Approximate values from a learned model for materials that may not exist (not calculations)

According to ML-r2SCAN+rVV10 with HSE06 band edges, a cobalt monosilicide (111) (P2_13)/phosphorus pentoxide (100) (Pnma) stack (remark: this method failed a lab check) has a hole Schottky barrier of 6.6 eV.

According to ML-r2SCAN+rVV10 with HSE06 band edges, a Zr2Ni(110) (I4/mcm)/LSO(11-1) (C2/c) stack (remark: this method failed a lab check) has a hole Schottky barrier of 4.9 eV.